Machine-learning estimates, not calculations

Within estimated r²SCAN+rVV10, orthorhombic PrScO3(101) covered by tetragonal Cu2CdGeSe4(001) is found to have a work of separation of 1.07 J/m².